Rh5Zr3 (111) [Cmcm] | an ML model of the study of adsorption in HSE06 (starting from r2SCAN's structures) | OH adsorption energy (HSE06): -1.59 eV
MoS2Se2W [P-6m2], point defect N_S | ML-r2SCAN+rVV10 with HSE06 band edges (remark: further charges may be stable) | E(-/0) - E_VBM: 0.30 eV
crystalline HfMoC2 in contact with a-Al2O3 | ML-DFT-r2SCAN (remark: a learned potential made the glass) | rigid work of separation: 1.42 J/m^2
KNaCu6S4 [P-3m1], neutral S vacancy, S-rich | ML-r2SCAN+rVV10 | defect formation energy: 2.97 eV
Sm on SiGe(110) | ML-DFT-r2SCAN | energy per unit interface area: -2.27 J/m^2
IrSn2/AlSb(001) Schottky junction | ML-r2SCAN with HSE06 band edges (remark: this method failed a lab check) | n-type barrier height: 0.96 eV
FInMoO4 [C2/m] | ML-DFT-r2SCAN | electronic dielectric constant: 2.90
In2MgO4 [R-3m] | ML-r2SCAN+rVV10 | CBM effective mass: 0.260 m₀
CuIn8Nb7Ni8 [P1] | ML-DFT-r2SCAN | predicted band gap: 0.03 eV
C7H15NO10Zn [P-1], point defect O_i | ML-DFT-HSE06 (remark: further charges may be stable) | E(0/+) - E_VBM: 0.85 eV
TaSi2/GaAs(110) Schottky junction | ML-DFT-r2SCAN | energy per unit interface area: 1.57 J/m^2
Mg2O5RaSr2 [P2_1/m] | ML-DFT-r2SCAN | shear modulus: 48.1 GPa
BC2FN6Zn4 [P2_1/m] | ML-DFT-HSE06 | predicted band gap: 3.93 eV
C9H14O5 [P2_1], point defect K_O, in the growth that favours it most | ML-r2SCAN with HSE06 band edges (remark: further charges may be stable) | midgap formation energy: 3.11 eV
Hf3Si (103) [I4/mmm] | ML-DFT-r2SCAN | vacuum work function: 3.79 eV
Os(0001)/ZnO(10−10) interface | ML-r2SCAN+rVV10 (remark: this method failed a lab check) | work of separation: 1.87 J/m^2